# Neural-network predictions for known or invented materials (not simulated directly)

When a film of orthorhombic Zr2Se (110) on tetragonal PbTiO3 (100) is calculated with ML-r2SCAN+rVV10 (remark: this method failed a lab check), the ideal work of separation (W_sep) is 2.8 J/m². When a film of trigonal MgO2H2 (0001) on rhombohedral Ti2O3 (0001) is calculated with ML-r2SCAN+rVV10 (remark: this method failed a lab check), the ideal work of separation (W_sep) is 1.3 J/m². When a film of TaN (10-10) (P-62m) on tetragonal ZnSb2O6 (101) is calculated with ML-r2SCAN+rVV10 (remark: this method failed a lab check), the ideal work of separation (W_sep) is 4.0 J/m². We ran ML-r2SCAN+rVV10 on a film of orthorhombic GdGaO3 (100) on cubic SrZrO3 (110) (remark: this method failed a lab check) and found that its ideal work of separation (W_sep) is 2.9 J/m². When a film of hexagonal WC (10-11) on cubic GaP (110) is calculated with ML-r2SCAN+rVV10 (remark: this method failed a lab check), the ideal work of separation (W_sep) is 2.5 J/m². We ran ML-r2SCAN+rVV10 on P4/nmm NaMgAs(001) on P63mc ZnSe(10-10) (remark: this method failed a lab check) and found that its ideal work of separation (W_sep) is 0.5 J/m². When Pmna PdP2O6(210) on Cmm2 V2MoO8(010) is calculated with ML-r2SCAN+rVV10 (remark: this method failed a lab check), the ideal work of separation (W_sep) is 1.1 J/m². When a film of orthorhombic Ru5Si3 (010) on cubic ThTe (110) is calculated with ML-r2SCAN+rVV10 (remark: this method failed a lab check), the ideal work of separation (W_sep) is 3.2 J/m². When a film of cubic Cr3Si (100) on orthorhombic SrZrO3 (001) is calculated with ML-r2SCAN+rVV10 (remark: this method failed a lab check), the ideal work of separation (W_sep) is 2.2 J/m². When a film of orthorhombic ZrSi (010) on orthorhombic Mg2PN3 (100) is calculated with ML-r2SCAN+rVV10 (remark: this method failed a lab check), the ideal work of separation (W_sep) is 1.1 J/m². When a film of tetragonal Pb2ZrTiO6 (100) [perovskite (110)] on trigonal BaMg2Sb2 (0001) is calculated with ML-r2SCAN+rVV10 (remark: this method failed a lab check), the ideal work of separation (W_sep) is 1.2 J/m². When a film of cubic Au (110) on tetragonal MgF2 (100) is calculated with ML-r2SCAN+rVV10 (remark: this method failed a lab check), the ideal work of separation (W_sep) is 0.4 J/m². We ran ML-r2SCAN+rVV10 on a film of cubic ZnTe (100) on cubic NaI (100) (remark: this method failed a lab check) and found that its ideal work of separation (W_sep) is 0.3 J/m². When a film of orthorhombic Ti3B4 (001) on cubic AlAs (110) is calculated with ML-r2SCAN+rVV10 (remark: this method failed a lab check), the ideal work of separation (W_sep) is 2.1 J/m². When Fm-3m ThP(100) on P42/mnm TiO2(100) is calculated with ML-r2SCAN+rVV10 (remark: this method failed a lab check), the ideal work of separation (W_sep) is 1.4 J/m². When a film of trigonal Pr2O2S (0001) on tetragonal AlInAs2 (100) [zincblende (110)] is calculated with ML-r2SCAN+rVV10 (remark: this method failed a lab check), the ideal work of separation (W_sep) is 1.0 J/m².